Machine-learning estimates, not calculations

According to ML-estimated r2SCAN+rVV10, Pnma Ir3Si4(100) on I-42m Zr3GeO8(101) (remark: this method failed a lab check: work of separation) has a W<sub>sep</sub> of 2.3 J/m^2.